Task: estimate the ML-r2SCAN with HSE06 band edges result for the Ga_Al defect in Sr6Y2Al4O15 [C2] (Δμ at the growth limit of lowest defect ΔHf) (remark: further charges may be stable).
Answer: ΔHf (EF = E_VBM + Eg/2) 0.1 eV

Q: What does ML-r2SCAN+rVV10 with HSE06 band edges give for the P_Se defect in HgCa2Te2Se [Cmc21] (Δμ at the growth limit of lowest defect ΔHf) (remark: further charges may be stable)?
A: The ΔHf (EF = E_VBM + Eg/2) is 1.0 eV.

Task: estimate the ML-r2SCAN with HSE06 band edges result for Fe on Sc's site in ScNbO4 [Pnc2] (in the growth that favours it most) (remark: further charges may be stable).
Answer: ΔHf (EF = E_VBM + Eg/2) 0.3 eV

Q: What does ML-r2SCAN+rVV10 with HSE06 band edges give for Cl on Se's site in BaSe2 [C2/c] (in the growth that favours it most) (remark: further charges may be stable)?
A: The ΔHf (EF = E_VBM + Eg/2) is 0.9 eV.

Task: estimate the ML-r2SCAN with HSE06 band edges result for the Eu_Si defect in Sn3SiO5 [Pmma] (Δμ at the growth limit of lowest defect ΔHf) (remark: further charges may be stable).
Answer: ΔHf (EF = E_VBM + Eg/2) 1.9 eV

Task: estimate the ML-r2SCAN+rVV10 with HSE06 band edges result for the V_Al defect in SrGaAlTe4 [P4/nbm] (Δμ at the growth limit of lowest defect ΔHf) (remark: further charges may be stable).
Answer: ΔHf (EF = E_VBM + Eg/2) 2.0 eV

Q: What does ML-r2SCAN with HSE06 band edges give for the N_O defect in CaAs2O6 [C2/c] (Δμ at the growth limit of lowest defect ΔHf) (remark: further charges may be stable)?
A: The ΔHf (EF = E_VBM + Eg/2) is 4.0 eV.

Task: estimate the ML-r2SCAN with HSE06 band edges result for the Ge_Zn defect in ZnGeN2 [Pna21] (Δμ at the growth limit of lowest defect ΔHf) (remark: further charges may be stable).
Answer: ΔHf (EF = E_VBM + Eg/2) 0.7 eV

Q: What does ML-r2SCAN with HSE06 band edges give for the Sn_In defect in Cu2In2Se3S [C2] (Δμ at the growth limit of lowest defect ΔHf) (remark: further charges may be stable)?
A: The ΔHf (EF = E_VBM + Eg/2) is 0.3 eV.

Q: What does ML-r2SCAN with HSE06 band edges give for the Bi_Gd defect in Gd3BiO7 [P-1] (Δμ at the growth limit of lowest defect ΔHf) (remark: further charges may be stable)?
A: The ΔHf (EF = E_VBM + Eg/2) is 0.3 eV.

Q: What does ML-r2SCAN with HSE06 band edges give for Al on Zn's site in Zn2Si2As3P [C2] (in the growth that favours it most) (remark: further charges may be stable)?
A: The ΔHf (EF = E_VBM + Eg/2) is 0.5 eV.

Task: estimate the ML-r2SCAN+rVV10 with HSE06 band edges result for the Al_Ga defect in MgGa2Se2S2 [R-3m] (Δμ at the growth limit of lowest defect ΔHf) (remark: further charges may be stable).
Answer: ΔHf (EF = E_VBM + Eg/2) 0.0 eV

Q: What does ML-r2SCAN with HSE06 band edges give for the Ni_Ca defect in huntite (CaMg3(CO3)4) (Δμ at the growth limit of lowest defect ΔHf) (remark: further charges may be stable)?
A: The ΔHf (EF = E_VBM + Eg/2) is 0.7 eV.

Q: What does ML-r2SCAN with HSE06 band edges give for the Si_i defect in YCu3Sc2S6 [P31m] (Δμ at the growth limit of lowest defect ΔHf) (remark: further charges may be stable)?
A: The ΔHf (EF = E_VBM + Eg/2) is 3.3 eV.

Task: estimate the ML-r2SCAN with HSE06 band edges result for the Ca_Ga defect in Ca3Ga2As4 [C2/c] (Δμ at the growth limit of lowest defect ΔHf) (remark: further charges may be stable).
Answer: ΔHf (EF = E_VBM + Eg/2) 0.9 eV

Q: What does ML-r2SCAN with HSE06 band edges give for the V_In defect in SrIn2GeO6 [Fdd2] (Δμ at the growth limit of lowest defect ΔHf) (remark: further charges may be stable)?
A: The ΔHf (EF = E_VBM + Eg/2) is 5.1 eV.